Estimates from a network trained on simulations for materials that may not exist (not simulated directly):

Mo6TaIn (Pm-3, #200) / ML-DFT (r2SCAN) / cohesive energy (E_coh): 5.5 eV per atom
Ir5Pt4Ge (P4/m, #83) / ML-DFT (r2SCAN) / cohesive energy (E_coh): 6.2 eV per atom
V2W4Mo (P1, #1) / ML-DFT (r2SCAN) / cohesive energy (E_coh): 6.8 eV per atom
CdPd2NiO6 (Cmmm, #65) / ML-DFT (r2SCAN) / cohesive energy (E_coh): 3.9 eV per atom
Y4PTe2Se (P2/m, #10) / ML-r²SCAN+rVV10 / cohesive energy (E_coh): 5.4 eV per atom
NbRhAs2 (P-6m2, #187) / ML-DFT (r2SCAN) / cohesive energy (E_coh): 5.0 eV per atom
Y4AuIn2 (I4/mmm, #139) / ML-DFT (r2SCAN) / cohesive energy (E_coh): 4.2 eV per atom
Bi3Te5 (Cm, #8) / ML-r²SCAN+rVV10 / cohesive energy (E_coh): 2.7 eV per atom
Mg16MnCo15Ge16 (I-42m, #121) / ML-DFT (r2SCAN) / cohesive energy (E_coh): 3.6 eV per atom
Zr4BN3 (I4/mmm, #139) / ML-DFT (r2SCAN) / cohesive energy (E_coh): 7.1 eV per atom
Sr2Mg4Zn3Cu2Pd (I4mm, #107) / ML-DFT (r2SCAN) / cohesive energy (E_coh): 2.4 eV per atom
Zr4IrN2 (Cmcm, #63) / ML-DFT (r2SCAN) / cohesive energy (E_coh): 7.0 eV per atom
Rb3YPa2PtS7 (C2/m, #12) / ML-r²SCAN+rVV10 / cohesive energy (E_coh): 5.2 eV per atom
Y2AsS (R-3m, #166) / ML-r²SCAN+rVV10 / cohesive energy (E_coh): 5.8 eV per atom
Y3Zr4FePN (F-43m, #216) / ML-DFT (r2SCAN) / cohesive energy (E_coh): 5.5 eV per atom
SrBiVO5 (P-1, #2) / ML-DFT (r2SCAN) / cohesive energy (E_coh): 5.4 eV per atom